# ML estimates for known or invented materials (not simulated directly)

Crystal  Space group  System  Functional  Remark  Result
AgCa3Zn  P21/m  V_Ag^0 center, Ag-rich chemical potentials  ML-r2SCAN  -  E_f 0.88 eV
LaPd/a-HfO2 interface, with 4.5 O/nm² at the interface  -  -  ML-r2SCAN  a learned potential made the glass; this method failed a lab check  effective metal work function 3.53 eV
bilayer In2I5  -  -  ML-r²SCAN+rVV10  this method failed a lab check  work of adhesion (Wad) 0.187 J/m2
amorphous Si38Al36Sr17Y9 oxide  -  -  an ML model of a learned potential  -  density ρ 3.14 g/cm³